Surrogate-model predictions for materials that may not exist (not calculations)

[ML-r2SCAN meta-GGA] molybdenum containing dissolved niobium at 400 kelvin: free energy of segregation to grain boundaries = -0.19 eV
[ML-r2SCAN meta-GGA] nickel containing dissolved zinc at 550 kelvin: free energy of segregation to grain boundaries = -0.17 eV